{"compound": "TlAl3B4O12", "space_group": "R32, #155", "method": "ML-HSE06", "estimated energy gap [eV]": 3.27}
{"compound": "Ni2Pt6Ge", "space_group": "C2/m", "method": "ML-HSE06", "estimated energy gap [eV]": 0.00}
{"compound": "Os2CaO6", "space_group": "P-31m, #162", "method": "ML-HSE06", "estimated energy gap [eV]": 2.30}
{"compound": "MoYCaLiO6", "space_group": "Pc, #7", "method": "ML-HSE06", "estimated energy gap [eV]": 4.02}
{"compound": "PdRuCu2C", "space_group": "P42/nnm, #134", "method": "ML-HSE06", "estimated energy gap [eV]": 0.00}
{"compound": "Sr5Sb2O2", "space_group": "P4/mmm, #123", "method": "ML-G0W0 with spin-orbit coupling", "estimated energy gap [eV]": 1.75}
{"compound": "PtK2Te2", "space_group": "Cmc21, #36", "method": "ML-HSE06", "estimated energy gap [eV]": 1.58}
{"compound": "K5NbC8N8", "space_group": "I-4, #82", "method": "ML-GW (G0W0 from r²SCAN)", "estimated energy gap [eV]": 3.28}